ML-r2SCAN+rVV10 with HSE06 band edges predicts that a hexagonal NbSe$_2$(0001)/6H SiC(0001)B stack (remark: this method failed a lab check) has a Schottky barrier to the conduction band of 2.09 eV. ML-r2SCAN+rVV10 with HSE06 band edges predicts that a cubic ErSb(100)/tetragonal SrMoO$_4$(001) stack (remark: this method failed a lab check; 4f levels left out) has a Schottky barrier to the conduction band of 0.56 eV. ML-r2SCAN+rVV10 with HSE06 band edges gives P63/mmc C(0001) on F-43m BeTe(110) (remark: this method failed a lab check) a Schottky barrier to the conduction band of 1.29 eV. ML-r2SCAN+rVV10 with HSE06 band edges predicts that Pm-3m LuMg(100) on Pnma Ca2Ge(001) (remark: this method failed a lab check) has a Schottky barrier to the conduction band of 0.38 eV. ML-r2SCAN+rVV10 with HSE06 band edges gives Pm-3n V3Sn(100) on P63/m Si3N4(10-10) (remark: this method failed a lab check) a Schottky barrier to the conduction band of 3.15 eV. ML-r2SCAN+rVV10 with HSE06 band edges predicts that a tetragonal Sr$_2$Nb$_5$O$_9$(001)/rhombohedral Al$_2$O$_3$(0001) stack (remark: this method failed a lab check) has a Schottky barrier to the conduction band of 3.72 eV. ML-r2SCAN+rVV10 with HSE06 band edges gives a cubic RhSi(111)/cubic CuBr(110) stack (remark: this method failed a lab check) a Schottky barrier to the conduction band of 1.38 eV. ML-r2SCAN+rVV10 with HSE06 band edges gives P-62m TaN(11-20) on Cmc21 Mg2PN3(100) (remark: this method failed a lab check) a Schottky barrier to the conduction band of 4.41 eV.